Compound & Symmetry & Method & Result \\
\hline
CsRb2TaPo4(110) slab & I-42m, no. 121 & an ML model of the study of adsorption in HSE06+D4 (starting from r²SCAN's structures) & adsorption energy of CO by HSE06+D4 -0.43 eV \\
CaY2In9(101) slab & P4/mmm, no. 123 & ML-RPBE & adsorption energy of OH by RPBE -1.09 eV \\